Estimates, from a fitted model

For each compound: ML-estimated formation enthalpy [eV atom⁻¹]; ML-estimated Debye temperature [K]; ML-estimated atomic volume Ω [Å³]
Ba5Lu8Zn4O21: -3.24 362 13.85
Cd3Cs2Se4: -1.00 148 31.8
AgSnH5: 0.22 219 12.64
Ca0.76Ba0.24F2: -4.24 421 14.86
Ca(FeS2)2: -1.03 293 20.1
DyNO4: -1.79 370 12.06
Na2SnSe3 [Imm2]: -0.90 176 27.7
Rb2ReI6 [Fm-3m]: -0.84 103 40.3
Ge0.2Si0.8C: -0.29 996 10.63
BrO2: 0.04 200 16.92
Sc2S2Se [P63/mmc]: -2.12 346 21.9
In3Bi6Rh4: -0.26 182 22.8
Na0.94Cs0.06F [Fm-3m]: -2.98 438 13.46
VNS: -0.83 443 14.19
Pr2TeSO5: -2.59 299 16.20
Fe1.05Cr0.95O3: -2.03 621 9.87